ML estimates

| formula | space group | case | theory | remark | result |
|---|---|---|---|---|---|
| Tl<sub>3</sub>Cr(OH)<sub>6</sub> | R-3c | (11-20) facet, from the bulk band edges | ML-DFT-HSE06 | - | ionization energy 5.43 eV |
| SrAgP | P6<sub>3</sub>/mmc | - | ML-r2SCAN+rVV10 | - | B<sub>0</sub> 64 GPa |
| ZnMnGa<sub>4</sub>S<sub>8</sub> | C2 | - | ML-r2SCAN+rVV10 | - | m<sub>h</sub> 3.20 mₑ |
| Ra9Cu3Si12P29 | P-1 | at 300 K | ML-DFT-r2SCAN | - | phonon thermal conductivity of the isotopically pure crystal 1.63 W/(m K) |
| BaAgP | P6<sub>3</sub>/mmc | Ba on the Ag site | ML-r2SCAN with HSE06 band edges | further charges may be stable | (+1/0) donor level above the valence band 0.74 eV |
| Sm3SiN4F | Pnma | (010) surface, from the bulk band edges | ML-DFT-r2SCAN | 4f levels left out | ionization energy 2.99 eV |
| AgCd<sub>2</sub>InS<sub>4</sub> | I-42m | - | ML-r2SCAN+rVV10 | - | B<sub>0</sub> 62 GPa |
| C<sub>9</sub>H<sub>21</sub>P | P-1 | - | ML-DFT-r2SCAN | - | average linear thermal expansion coefficient at 300 K 29.5 ppm/°C |
| Ti<sub>3</sub>SiO<sub>8</sub> | I-42m | Ti-site Nb | ML-DFT-HSE06 | further charges may be stable | (+1/0) donor level above the valence band 3.67 eV |
| Zr<sub>3</sub>PdC | Cmcm | - | ML-DFT-r2SCAN | - | r2SCAN plasma frequency 2.81 eV |
| ScNiRu<sub>2</sub>Ga<sub>4</sub> | R-3m | - | ML-r2SCAN, quasi-harmonic to first order | - | r2SCAN-calculated average linear thermal expansivity at T = 300 K 11.8 ppm/°C |
| amorphous Te<sub>0.52</sub>Ge<sub>0.37</sub>Se<sub>0.11</sub> | - | - | ML-DFT-r2SCAN | a learned potential made the glass | static relative permittivity 24.3 |
| Ca<sub>2</sub>ScGaS<sub>5</sub> | Cmc2<sub>1</sub> | - | ML-DFT-HSE06 | - | high-frequency dielectric constant ε<sub>∞</sub> 5.47 |
| Ta<sub>5</sub>Hf<sub>6</sub> | Cmmm | - | ML-DFT-PBEsol | - | resistivity ρ at 300 K 61 micro-ohm cm |
| Zn<sub>11</sub>InTe<sub>8</sub>Se<sub>4</sub> | P1 | - | ML-GW (G0W0@HSE06) | - | estimated E<sub>gap</sub> 1.33 eV |
| Cs<sub>3</sub>Ba<sub>3</sub>TaAs<sub>4</sub>Cl<sub>2</sub>O<sub>16</sub> | P-3 | - | ML-r2SCAN+rVV10 | - | estimated E<sub>gap</sub> 4.36 eV |
| HfNi3B2 | P6/mmm | - | ML-DFT-r2SCAN | - | resistivity ρ at 300 K 27.3 micro-ohm cm |
| In<sub>0.25</sub>Ga<sub>0.75</sub>Sb/magnesium selenide heterojunction (substrate: GaSb(110)) | - | - | ML-HSE06 with spin–orbit coupling | this method failed a lab check | conduction band lineup (second layer measured from the first layer) 0.25 eV |
| La<sub>3</sub>Cd<sub>4</sub>Al<sub>2</sub> | C2/m | - | ML-DFT-r2SCAN | - | estimated E<sub>gap</sub> 0.00 eV |
| BaCaYTaO<sub>6</sub> | F-43m | - | ML-DFT-r2SCAN | - | heat of formation -3.38 eV per atom |
| Ba<sub>2</sub>LaSnTe<sub>2</sub> | P-3m1 | - | ML-r2SCAN+rVV10 | - | average linear thermal expansion coefficient at 300 K 13.2 ppm/°C |
| Ba<sub>2</sub>BN<sub>2</sub>H | Pnma | T = 300 K | ML-DFT-r2SCAN | - | phonon thermal conductivity of the isotopically pure crystal 1.90 W/(m K) |
| zinc (0001) in contact with Nb-terminated niobium diboride (0001) | - | - | ML-r2SCAN+rVV10 | this method failed a lab check | work of interfacial separation per unit area 3.53 J m-2 |
| amorphous W<sub>0.41</sub>Ge<sub>0.31</sub>Se<sub>0.28</sub> | - | - | ML-DFT-r2SCAN | a learned potential made the glass | static relative permittivity 17.5 |
| SrSb6O4(PO4)4 | P-1 | O vacancy, in the growth that favours it most | ML-r2SCAN with HSE06 band edges | further charges may be stable | formation energy with the Fermi level at midgap 1.58 eV |
| Mg2AlNbN4 | Pc | - | ML-DFT-r2SCAN | - | high-frequency dielectric constant ε<sub>∞</sub> 5.03 |
| In1 P1 Rh3 Se2 | R-3m, no. 166 | - | ML-DFT-r2SCAN | without LO-TO splitting | ω<sub>max</sub>(Γ) 379 1/cm |
| Ho<sub>2</sub>GaSe<sub>4</sub> | Pca2<sub>1</sub> | - | ML-DFT-r2SCAN | - | electron band mass 0.78 mₑ |
| largely disordered Au3Ca on amorphous SiO2 | - | - | ML-DFT-r2SCAN | a learned potential made the glass; this method failed a lab check | EWF 3.57 eV |
| iron tetraboride/InGaP<sub>2</sub> (110) | - | - | ML-DFT-r2SCAN | - | interfacial energy σ 1.66 J m-2 |
| trigonal hafnium disulfide (0001) with a hexagonal vanadium phosphide (10-10) overlayer | - | - | ML-r2SCAN+rVV10 with HSE06 band edges | this method failed a lab check | electron barrier height 0.29 eV |
| CdNb/a-SiO<sub>2</sub> interface | - | - | ML-DFT-r2SCAN | a learned potential made the glass; this method failed a lab check | EWF 3.79 eV |